A fitted model's guesses for known or invented materials

tetragonal Hf<sub>2</sub>TiTaN [P4/mmm] by ML-r2SCAN -> ω<sub>p</sub> 4.36 eV